Estimates, from a fitted model

Columns: ML-estimated ionization potential I_p [eV]; ML-estimated shear modulus [GPa]
BiTe3Cu3, 4.9 14.8
GeS₀.₈Te₀.₂, 5.2 18.2
Co₂S₃, 5.7 60
ZrS₁.₃Se₀.₇ [P3̄m1], 6.6 25.3
In₂Cu₂S₅, 5.7 23.7
Ba₃Sb₂, 2.8 15.2
GeH₆CI₃N, 5.5 5.6
Zr₃Ag₄Te₈, 5.3 19.5
Ne₀.₈₅Ga₀.₁₅, 12.6 2.76
YSiSnH₆Cl₃, 7.0 8.1
ZrSe1.8S0.2, 6.2 24.2
PbI₄, 6.4 5.6
K₅In₂SnAs₅, 3.5 11.7
InH₅CBr₃N₂, 6.5 6.0
ZrNiS3, 6.4 35.6
FLi₃S₄, 6.0 15.0
CdTe₀.₃S₀.₇, 6.4 16.8
BaBe₂P₂, 3.9 48.6
Sn6WSe4S4, 5.1 17.2
LaB3N4, 5.2 87
KHgI₂Br, 6.7 6.3
SnH₅CN₂Cl₃, 6.8 6.0
Ag2TeF6, 7.8 9.1
Ca₂Cd₀.₈₅Zn₀.₁₅TeO₆, 7.3 59